According to ML-DFT-r2SCAN, trigonal Ga2Pd2MgY in No. 164 has an ω_p of 5.81 eV.
At the ML-DFT-r2SCAN level, monoclinic W3Pb4Sc10C5 in No. 11 shows an ω_p of 2.43 eV.
According to ML-DFT-r2SCAN, tetragonal Ga3VSr in No. 107 has an ω_p of 2.56 eV.
At the ML-DFT-r2SCAN level, orthorhombic Ru3Ge in No. 62 shows an ω_p of 3.06 eV.